Machine-learning estimates, not calculations

fcc Au(100) grown on C40 TaGe$_2$(10-11) by surrogate r2SCAN+rVV10 -> W$_{sep}$ 2.54 J/m²